Estimates for ideal, clean interfaces

{"compound": "SrHg (111) (Pm-3m) deposited on LiCoO2 (0001) (R-3m)", "method": "estimated r2SCAN+rVV10", "remark": "this method failed a lab check: work of separation", "interfacial work of separation [J m-2]": 1.48}
{"compound": "P63/mmc ScTe(10-13) on P-3m1 ZrTe2(0001)", "method": "estimated r2SCAN+rVV10", "interfacial work of separation [J m-2]": 1.09}
{"compound": "F-43m ErAuSn(110) on Cmc21 BaMgF4(010)", "method": "estimated r2SCAN+rVV10", "interfacial work of separation [J m-2]": 0.81}
{"compound": "TiSe (10-10) (P63/mmc) deposited on TaN (10-11) (P-62m)", "method": "estimated r2SCAN+rVV10", "interfacial work of separation [J m-2]": 1.86}
{"compound": "Pt2Si (101) (I4/mmm) deposited on RbBr (100) (Fm-3m)", "method": "estimated r2SCAN+rVV10", "remark": "this method failed a lab check: work of separation", "interfacial work of separation [J m-2]": 0.51}
{"compound": "ZrTe2 (0001) (P-3m1) deposited on WTe2 (001) (Pmn21)", "method": "estimated r2SCAN+rVV10", "interfacial work of separation [J m-2]": 0.29}
{"compound": "Mo2GaC (0001) (P63/mmc) deposited on TaMoN (001) (P4/nmm)", "method": "estimated r2SCAN+rVV10", "interfacial work of separation [J m-2]": 3.03}
{"compound": "LiPb (10-11) (R-3m) deposited on Ge (111) (Fd-3m)", "method": "estimated r2SCAN+rVV10", "remark": "this method failed a lab check: work of separation", "interfacial work of separation [J m-2]": 1.5}
{"compound": "GdNbO4 (010) (C2/c) deposited on Ge2Sb2Te5 (0001) (P-3m1)", "method": "estimated r2SCAN+rVV10", "interfacial work of separation [J m-2]": 0.27}
{"compound": "Nb (110) on a Ti2N (101) substrate", "method": "estimated r2SCAN+rVV10", "remark": "this method has passed no lab check, and failed one on pairs that react", "interfacial work of separation [J m-2]": 3.63}
{"compound": "Fm-3m NiSi2(110) on Pnma NaMgF3(010)", "method": "estimated r2SCAN+rVV10", "remark": "this method failed a lab check: work of separation", "interfacial work of separation [J m-2]": 0.33}
{"compound": "P21/m Pt6Si5(001) on Fd-3m Ge(111)", "method": "estimated r2SCAN+rVV10", "remark": "this method failed a lab check: work of separation", "interfacial work of separation [J m-2]": 2.38}
{"compound": "Y2C3 (100) (I-43d) deposited on Na (100) (Im-3m)", "method": "estimated r2SCAN+rVV10", "interfacial work of separation [J m-2]": 0.79}
{"compound": "ZnGeN2 (100) (Pna21) deposited on B6As (01-12) (R-3m)", "method": "estimated r2SCAN+rVV10", "interfacial work of separation [J m-2]": 3.49}
{"compound": "YZn (100) (Pm-3m) deposited on NbSe2 (0001) (P63/mmc)", "method": "estimated r2SCAN+rVV10", "interfacial work of separation [J m-2]": 2.88}
{"compound": "Sr (111) on an YB-terminated YB2 (11−21) substrate", "method": "estimated r2SCAN+rVV10", "remark": "this method has passed no lab check, and failed one on pairs that react", "interfacial work of separation [J m-2]": 1.64}
{"compound": "Au (001) on a PtCoO2 (11−20) substrate", "method": "estimated r2SCAN+rVV10", "remark": "this method has passed no lab check, and failed one on pairs that react", "interfacial work of separation [J m-2]": 1.88}
{"compound": "Ag(001) on Ni2B(112) (CuAl2 structure)", "method": "estimated r2SCAN+rVV10", "remark": "this method has passed no lab check, and failed one on pairs that react", "interfacial work of separation [J m-2]": 2.58}
{"compound": "MnAl (001) (P4/mmm) deposited on Mo3B2 (110) (P4/mbm)", "method": "estimated r2SCAN+rVV10", "interfacial work of separation [J m-2]": 5.08}
{"compound": "CoPt (100) (P4/mmm) deposited on Mo (110) (Im-3m)", "method": "estimated r2SCAN+rVV10", "interfacial work of separation [J m-2]": 4.88}
{"compound": "Mo2GaC (0001) (P63/mmc) deposited on W (111) (Pm-3n)", "method": "estimated r2SCAN+rVV10", "interfacial work of separation [J m-2]": 5.6}
{"compound": "PtSe2 (0001) (P-3m1) deposited on TbMg (100) (Pm-3m)", "method": "estimated r2SCAN+rVV10", "interfacial work of separation [J m-2]": 2.77}
{"compound": "AgMg(110) on Si3N4(10−10) (β-silicon nitride structure)", "method": "estimated r2SCAN+rVV10", "remark": "this method failed its lab check", "interfacial work of separation [J m-2]": 1.7}
{"compound": "Pnnm Pd2B(010) on Fd-3m Ge(110)", "method": "estimated r2SCAN+rVV10", "remark": "this method failed a lab check: work of separation", "interfacial work of separation [J m-2]": 2.4}
{"compound": "I41/amd Mo2N(101) on P-31c Ti6O(10-10)", "method": "estimated r2SCAN+rVV10", "interfacial work of separation [J m-2]": 5.05}
{"compound": "Ibam SiS2(010) on Fm-3m LiBr(100)", "method": "estimated r2SCAN+rVV10", "interfacial work of separation [J m-2]": 0.25}
{"compound": "TiAlN2 (001) (P4/mmm) [rock salt (100)] deposited on Ti3Al (0001) (P63/mmc)", "method": "estimated r2SCAN+rVV10", "interfacial work of separation [J m-2]": 3.03}
{"compound": "La(111) on NaTaO3(010) (orthorhombic perovskite structure)", "method": "estimated r2SCAN+rVV10", "remark": "this method failed a lab check: a work of adhesion's change between two substrates", "interfacial work of separation [J m-2]": 1.15}
{"compound": "Ce (111) on a VN (110) substrate", "method": "estimated r2SCAN+rVV10", "remark": "this method has passed no lab check, and failed one on pairs that react", "interfacial work of separation [J m-2]": 3.81}
{"compound": "Be (0001) (P63/mmc) deposited on MgPSe3 (0001) (R-3)", "method": "estimated r2SCAN+rVV10", "remark": "this method failed a lab check: work of separation", "interfacial work of separation [J m-2]": 0.25}
{"compound": "MgMoN2 (10-12) (P63/mmc) deposited on Li3N (10-10) (P6/mmm)", "method": "estimated r2SCAN+rVV10", "interfacial work of separation [J m-2]": 0.92}
{"compound": "Fm-3m YN(100) on Fm-3m MgO(100)", "method": "estimated r2SCAN+rVV10", "interfacial work of separation [J m-2]": 0.56}